Estimates from a network trained on simulations for possibly hypothetical materials (not first-principles results)

crystal; symmetry; theory; heat of formation [eV/atom]
Pt2ScLaC4; #62; ML-r²SCAN; -0.50
Al5Pd4Hf; #123; ML-r²SCAN; -0.79
InNi4La2Sb3; #115; ML-r²SCAN; -0.71
Ce3Ni3As4; P-43m; ML-r²SCAN; -1.09
VRhAlO6; #63; ML-r²SCAN; -2.14
Hg3Ag3Al3Cs6Br19Cl3; #8; ML-r2SCAN+rVV10; -1.33
MoLu6O12; #182; ML-HSE; -3.33
ScCuTe2; I4/mmm; ML-r²SCAN; -0.82